Estimates for ideal, clean interfaces

Task: estimate the ML-predicted r2SCAN+rVV10 result for K (110) on LiTaO3 (11−20) (remark: this method failed a lab check: a work of adhesion's change between two substrates).
Answer: reversible work per unit area to separate the interface into two free surfaces 0.91 J/m2

Q: What does ML-predicted r2SCAN+rVV10 give for Nb (100) (Im-3m)/Nb3Te4 (10-10) (P63/m)?
A: The work per unit area to separate the interface into two free surfaces is 2.43 J/m2.

Q: What does ML-predicted r2SCAN+rVV10 give for I-4 Ti3Ge(101) on Pm-3m SrTl(111)?
A: The work per unit area to separate the interface into two free surfaces is 1.9 J/m2.

Task: estimate the ML-predicted r2SCAN+rVV10 result for NiAl (111) (Pm-3m)/Sr4P2O (001) (I4/mmm) (remark: this method failed a lab check: work of separation).
Answer: work per unit area to separate the interface into two free surfaces 1.8 J/m2

Task: estimate the ML-predicted r2SCAN+rVV10 result for R-3 CaSnO3(10-14) on Pnma NdScO3(100).
Answer: work per unit area to separate the interface into two free surfaces 2.25 J/m2

Q: What does ML-predicted r2SCAN+rVV10 give for Al (100) (Fm-3m)/CdSnP2 (100) (I-42d) (remark: this method failed a lab check: work of separation)?
A: The work per unit area to separate the interface into two free surfaces is 1.23 J/m2.

Task: estimate the ML-predicted r2SCAN+rVV10 result for TiW (100) (Fd-3m) [bcc (100)]/YNi2 (100) (Fd-3m).
Answer: work per unit area to separate the interface into two free surfaces 3.88 J/m2

Q: What does ML-predicted r2SCAN+rVV10 give for Ba3Nb2O8 (01-12) (R-3m)/AlInAs2 (112) (P-4m2) [zincblende (110)]?
A: The work per unit area to separate the interface into two free surfaces is 1.18 J/m2.

Task: estimate the ML-predicted r2SCAN+rVV10 result for ScSi (010) (Cmcm)/Zr2Si (101) (I4/mcm).
Answer: work per unit area to separate the interface into two free surfaces 2.29 J/m2

Q: What does ML-predicted r2SCAN+rVV10 give for F-43m ZnS(100) on Pm-3m Rb3AuO(110)?
A: The work per unit area to separate the interface into two free surfaces is 0.83 J/m2.

Task: estimate the ML-predicted r2SCAN+rVV10 result for Ti6Ge5 (110) (Ibam)/TmTl (111) (Pm-3m).
Answer: work per unit area to separate the interface into two free surfaces 2.51 J/m2

Q: What does ML-predicted r2SCAN+rVV10 give for InTaO4 (010) (P2/c)/TiCoSb (110) (F-43m)?
A: The work per unit area to separate the interface into two free surfaces is 1.56 J/m2.